Approximate values from a learned model for known or invented materials (not simulated directly):

## rhombohedral Sc₈C₃NS₃ in R-3m, neutral S vacancy, μ_S at the S-rich limit
ML-DFT-r2SCAN results
E_form: 4.89 eV

## orthorhombic PbAl₂O₄ (lead aluminate) in Ama2, neutral O vacancy, μ_O at the O-rich limit
ML-DFT-r2SCAN results
E_form: 5.81 eV

## monoclinic CuCd₂O₃ in P2₁/c, neutral O vacancy, μ_O at the O-rich limit
ML-r²SCAN+U results
E_form: 2.47 eV

## Ca3(PO4)2 in P21/c, neutral O vacancy, O-rich
ML-DFT-r2SCAN results
E_form: 4.89 eV

## tetragonal Sr₂CdBi₆O₁₂ in I4/mcm, neutral Sr vacancy, μ_Sr at the Sr-rich limit
ML-DFT-r2SCAN results
E_form: 8.55 eV

## monoclinic Li₃MnScTiO₆ in C2, neutral O vacancy, μ_O at the O-rich limit
ML-r²SCAN+U results
E_form: 6.30 eV

## orthorhombic La₂Cu₂O₅ in Pbam, neutral O vacancy, μ_O at the O-rich limit
ML-DFT-r2SCAN results
E_form: 2.65 eV

## hexagonal SrCaPt₂ in P-6m2, neutral Pt vacancy, μ_Pt at the Pt-rich limit
ML-DFT-r2SCAN results
E_form: 1.46 eV

## orthorhombic MgCoCuPt in Pbam, neutral Mg vacancy, μ_Mg at the Mg-rich limit
ML-DFT-r2SCAN results
E_form: 2.13 eV

## cubic TiTa₃P₄ in Pm-3m, neutral P vacancy, μ_P at the P-rich limit
ML-DFT-r2SCAN results
E_form: 1.54 eV

## hexagonal Sc₃GeN₂ in P6₃/mmc, neutral N vacancy, μ_N at the N-rich limit
ML-DFT-r2SCAN results
E_form: 4.91 eV

## tetragonal Zr₂Co₂In in P4/mbm, neutral Co vacancy, μ_Co at the Co-rich limit
ML-DFT-r2SCAN results
E_form: 0.85 eV